formula & symmetry & system & functional & remark & result \\
\hline
Sr$_3$BiN (100)/ScN (100) interface & - & - & ML-r2SCAN+rVV10 with HSE06 band edges & - & ΔE$_v$ (Sr$_3$BiN relative to ScN) 0.7 eV \\
cubic Hf$_3$Ni$_7$ & Im-3m & - & ML-r²SCAN & - & Drude plasma energy ħΩ_p 2.4 eV \\
amorphous titanium tungsten boron oxide (Ti$_{0.65}$W$_{0.26}$B$_{0.09}$O$_{2.215}$) & - & - & ML-r2SCAN+rVV10 & a learned potential made the glass & elastic modulus (E) 76 GPa \\
(11-2)-oriented monoclinic La$_2$SnSi surface & P2$_1$/m & - & ML-r²SCAN & - & surface formation energy 0.8 J/m² \\
(011)-oriented orthorhombic Rb$_4$CuAlTe$_4$ surface & I222 & - & ML-r²SCAN & - & E$_{vac}$ − E$_{VBM}$ 3.4 eV \\
triclinic Bi$_6$Fe$_4$O$_{15}$ & P1 & - & ML-r²SCAN & - & hole mass 6 m_e \\
Al-B-Co glass (13 at.% B and 10 at.% Co, balance Al) & - & - & ML-r²SCAN & a learned potential made the glass; the modulus is about 15% above a fully relaxed glass's & elastic modulus (E) 112 GPa \\
amorphous Ga30S70 & - & - & ML-r2SCAN+D3 & a learned potential made the glass & per-atom formation energy -0.4 eV atom⁻¹ \\
orthorhombic W$_3$B$_5$ & Pmma & - & ML-r²SCAN & - & shear elastic modulus 241 GPa \\
ZrPtGe (001) on a BiTaO$_4$ (010) substrate & - & - & ML-r2SCAN+rVV10 & this method failed a lab check & interfacial work of separation 1.5 J/m² \\
LaPr2YN4 & Ima2 & (010) surface & ML-r2SCAN+rVV10 & 4f levels left out & E$_{vac}$ − E$_{VBM}$ 2.9 eV \\
cubic Ca$_4$Bi$_3$ & I-43d & - & ML-r2SCAN, quasi-harmonic to first order & - & α$_V$/3 at 300 K (r2SCAN) 18 ×10⁻⁶ K⁻¹ \\